Surrogate-model predictions

Calculations on a film of rhombohedral Ti₈C₅(011̄5) on cubic Nb(110) with ML-predicted r2SCAN+rVV10 yield an interfacial work of separation of 3.75 J m-2.
With ML-predicted r2SCAN+rVV10, we obtain for a film of orthorhombic NiB(010) on cubic CdS(110) (remark: this method failed a lab check: work of separation) an interfacial work of separation of 0.91 J m-2.
Calculations on a film of trigonal Tm₂O₂S(0001) on orthorhombic InGaN₂(010) [wurtzite (10-10)] with ML-predicted r2SCAN+rVV10 yield an interfacial work of separation of 1.68 J m-2.
With ML-predicted r2SCAN+rVV10, we obtain for a film of cubic Pd(111) on orthorhombic Ti₆Ge₅(011) an interfacial work of separation of 4.45 J m-2.